trigonal Fe2Mn2Si (P-3m1) by ML-r2SCAN, quasi-harmonic to first order => average linear CTE at 300 K (r2SCAN) 13.2 ×10⁻⁶ K⁻¹
orthorhombic CoTh2N3 (Immm) by ML-DFT (r2SCAN) => α_V/3 at 300 K 7.5 ×10⁻⁶ K⁻¹
orthorhombic SiSe (Cmc2_1) by ML-r2SCAN+rVV10 => α_V/3 at 300 K 9.4 ×10⁻⁶ K⁻¹
monoclinic EuTi4Al3Mo2C5 (C2/m) by ML-r2SCAN, quasi-harmonic to first order => average linear CTE at 300 K (r2SCAN) 6.7 ×10⁻⁶ K⁻¹
hexagonal Mo3AsTe3 (P6_3/m) by ML-r2SCAN, quasi-harmonic to first order => average linear CTE at 300 K (r2SCAN) 10.0 ×10⁻⁶ K⁻¹
monoclinic Ba5SnTe6 (C2/m) by ML-r2SCAN, quasi-harmonic to first order => average linear CTE at 300 K (r2SCAN) 17.3 ×10⁻⁶ K⁻¹
GdZr35Mn21Cu6 (I4/mmm) by ML-DFT (r2SCAN) => α_V/3 at 300 K 9.8 ×10⁻⁶ K⁻¹
orthorhombic Be18Te24P7Pd3Pt6 (Pmm2) by ML-r2SCAN, quasi-harmonic to first order => average linear CTE at 300 K (r2SCAN) 6.8 ×10⁻⁶ K⁻¹